Neural-network predictions for known or invented materials (not calculations):

Task: estimate the ML model of the study of a defect (r²SCAN, against HSE06's band edges) result for the point defect Ga_{Al} in hexagonal AlAs (P6_3mc) (remark: further charges may be stable).
Answer: defect's formation energy in mid-gap, under the growth that favours it 0.0 eV

Task: estimate the ML model of the study of a defect (r²SCAN+rVV10, against HSE06's band edges) result for the point defect Na_{i} in tetragonal Mo3Sb5Te2 (I4/mmm) (remark: further charges may be stable).
Answer: defect's formation energy in mid-gap, under the growth that favours it 2.0 eV

Q: What does ML-r²SCAN with HSE06 band edges give for the point defect N_{S} in tetragonal SrCuSF (P4/nmm) (under the most favorable growth conditions for the defect) (remark: further charges may be stable)?
A: The formation energy with Fermi level in mid gap is 3.8 eV.

Q: What does ML-r²SCAN with HSE06 band edges give for the point defect V_{O} in monoclinic SrNb2TeO8 (P2_1/c) (under the most favorable growth conditions for the defect) (remark: further charges may be stable)?
A: The formation energy with Fermi level in mid gap is 1.3 eV.

Q: What does ML-r²SCAN+rVV10 with HSE06 band edges give for the point defect N_{S} in rhombohedral KNdS2 (R-3m) (under the most favorable growth conditions for the defect) (remark: further charges may be stable)?
A: The formation energy with Fermi level in mid gap is 1.6 eV.

Task: estimate the ML model of the study of a defect (r²SCAN, against HSE06's band edges) result for interstitial H in GeO2 (C2/c) (remark: further charges may be stable).
Answer: defect's formation energy in mid-gap, under the growth that favours it 0.1 eV

Task: estimate the ML model of the study of a defect (r²SCAN+rVV10, against HSE06's band edges) result for the point defect P_{Se} in rhombohedral ZnInAsSe (R3m) (remark: further charges may be stable).
Answer: defect's formation energy in mid-gap, under the growth that favours it 0.1 eV

Q: What does ML-r²SCAN+rVV10 with HSE06 band edges give for the point defect V_{In} in monoclinic AsIn2GaS6 (P2_1/m) (under the most favorable growth conditions for the defect) (remark: further charges may be stable)?
A: The formation energy with Fermi level in mid gap is 1.7 eV.

Task: estimate the ML model of the study of a defect (r²SCAN, against HSE06's band edges) result for interstitial F in La2O3 (P-3m1) (remark: further charges may be stable).
Answer: defect's formation energy in mid-gap, under the growth that favours it 0.3 eV

Task: estimate the ML-r²SCAN+rVV10 with HSE06 band edges result for the point defect Mn_{Ga} in monoclinic Cs5RaGa5SiSe13 (Cm) (under the most favorable growth conditions for the defect) (remark: further charges may be stable).
Answer: formation energy with Fermi level in mid gap 0.1 eV

Q: What does an ML model of the study of a defect (r²SCAN+rVV10, against HSE06's band edges) give for the point defect Al_{Zn} in orthorhombic ordered Cd0.25Zn0.75Te (Pmn2_1) (remark: further charges may be stable)?
A: The defect's formation energy in mid-gap, under the growth that favours it is 0.2 eV.

Q: What does ML-r²SCAN+rVV10 with HSE06 band edges give for interstitial Pu in RbPuCl6 (P-31c) (in the growth that favours it most) (remark: further charges may be stable)?
A: The formation energy with Fermi level in mid gap is 0.4 eV.

Task: estimate the ML-r²SCAN with HSE06 band edges result for the point defect F_{Be} in tetragonal BeF2 (P4_2/mnm) (under the most favorable growth conditions for the defect) (remark: further charges may be stable).
Answer: formation energy with Fermi level in mid gap 1.2 eV

Q: What does ML-r²SCAN with HSE06 band edges give for interstitial H in ScAlCO (P63mc) (in the growth that favours it most) (remark: further charges may be stable)?
A: The formation energy with Fermi level in mid gap is 1.3 eV.

Task: estimate the ML-r²SCAN+rVV10 with HSE06 band edges result for the point defect V_{Sb} in monoclinic Ba3Sb14 (P2_1/c) (under the most favorable growth conditions for the defect) (remark: further charges may be stable).
Answer: formation energy with Fermi level in mid gap 0.9 eV

Q: What does ML-r²SCAN+rVV10 with HSE06 band edges give for the point defect V_{Te} in tetragonal LiAl3As2Te2 (P-4m2) (under the most favorable growth conditions for the defect) (remark: further charges may be stable)?
A: The formation energy with Fermi level in mid gap is 2.1 eV.

Q: What does ML-r²SCAN with HSE06 band edges give for the point defect Cl_{O} in orthorhombic Ga4SnO7 (Pmn2_1) (under the most favorable growth conditions for the defect) (remark: further charges may be stable)?
A: The formation energy with Fermi level in mid gap is 0.5 eV.

Q: What does ML-r²SCAN with HSE06 band edges give for P on Te's site in TeO2 (P212121) (in the growth that favours it most) (remark: further charges may be stable)?
A: The formation energy with Fermi level in mid gap is 2.1 eV.

Task: estimate the ML-r²SCAN with HSE06 band edges result for the point defect V_{Cs} in orthorhombic CsGaOF2 (Pbcm) (under the most favorable growth conditions for the defect) (remark: further charges may be stable).
Answer: formation energy with Fermi level in mid gap 0.8 eV

Task: estimate the ML-r²SCAN with HSE06 band edges result for the point defect N_{S} in cubic CdS2 (Pa-3) (under the most favorable growth conditions for the defect) (remark: further charges may be stable).
Answer: formation energy with Fermi level in mid gap 3.1 eV

Task: estimate the ML model of the study of a defect (r²SCAN+rVV10, against HSE06's band edges) result for As on Se's site in SrNd2Se4 (I-42d) (remark: further charges may be stable).
Answer: defect's formation energy in mid-gap, under the growth that favours it 0.8 eV

Q: What does ML-r²SCAN with HSE06 band edges give for the point defect V_{Y} in rhombohedral Y3AlGa6N10 (R3m) (under the most favorable growth conditions for the defect) (remark: further charges may be stable)?
A: The formation energy with Fermi level in mid gap is 4.5 eV.

Task: estimate the ML-r²SCAN with HSE06 band edges result for the point defect O_{i} in monoclinic CdV2O6 (C2/m) (under the most favorable growth conditions for the defect) (remark: further charges may be stable).
Answer: formation energy with Fermi level in mid gap 2.5 eV

Task: estimate the ML model of the study of a defect (r²SCAN, against HSE06's band edges) result for the point defect H_{i} in tetragonal ScPO4 (I4_1/amd) (remark: further charges may be stable).
Answer: defect's formation energy in mid-gap, under the growth that favours it 1.7 eV